Surrogate-model predictions

diamond cubic Si [Fd-3m], Pd on Si's site next to Sb on Si's site
functional: surrogate HSE06
binding energy (positive if they attract) (Pd_Si(-1) + Sb_Si(+1) → Pd_Si–Sb_Si(0)): 0.56 eV

GaN, nearest-neighbor Mo_Ga–Nb_Ga pair
functional: surrogate HSE06
binding energy (positive if they attract) (Mo_Ga(+1) + Nb_Ga(+1) → Mo_Ga–Nb_Ga(+2)): 0.06 eV

hexagonal La2O3, nearest-neighbor Mg_La–V_La pair
functional: ML-estimated HSE06
binding energy (positive if they attract) (Mg_La(-1) + v_La(0) → Mg_La–v_La(-1)): 0.57 eV

4H-SiC, nearest-neighbor P_C–Fe_i pair
functional: ML-HSE06
binding energy (positive if they attract) (Fermi level at the conduction band's bottom): 0.13 eV

zinc-blende InP [F-43m], Y on In's site next to interstitial Li
functional: estimated HSE06
binding energy (positive if they attract) (Fermi level at mid-gap): 0.06 eV

alpha-Al2O3, nearest-neighbor Y_Al–Cl_i pair
functional: surrogate HSE06
binding energy (positive if they attract) (between neutral defects): 0.55 eV

MgO, nearest-neighbor Ag_Mg–Be_Mg pair
functional: surrogate HSE06
binding energy (positive if they attract) (Ag_Mg(+1) + Be_Mg(+1) → Ag_Mg–Be_Mg(+2)): 0.13 eV

wurtzite AlN [P63mc], In on Al's site next to Zn on Al's site
functional: estimated HSE06
binding energy (positive if they attract) (In_Al(0) + Zn_Al(-1) → In_Al–Zn_Al(-1)): -0.02 eV

monoclinic HfO2 [No. 14], nearest-neighbor La_Hf–Li_Hf pair
functional: ML-predicted HSE06
binding energy (positive if they attract) (La_Hf(-1) + Li_Hf(-1) → La_Hf–Li_Hf(-2)): 0.87 eV

cubic Y2O3 [Ia-3], interstitial F next to interstitial Li
functional: estimated HSE06
binding energy (positive if they attract) (Fermi level at the conduction band's bottom): 0 eV

zinc-blende Si0.5Ge0.5, substitutional palladium impurity at the silicon site complexed with a substitutional vanadium impurity at the silicon site, alloy in an ordered configuration
functional: ML-estimated HSE06
binding energy (positive if they attract) (Fermi level at the valence band's top): 0.06 eV

diamond (C), nearest-neighbor Al_C–Se_C pair
functional: estimated HSE06
binding energy (positive if they attract) (between neutral defects): 3.6 eV